# Output of a DFT surrogate for materials that may not exist

Calculations on V4Ga2C3 (space group P6_3/mmc, no. 194) with ML-r²SCAN yield an imaginary part of the interband dielectric function at 1.25 eV of 24.4.

With ML-r²SCAN, we obtain for Sn3Ni2Si3 (space group Cmcm, no. 63) a maximum Drude plasma frequency of 5.38 eV.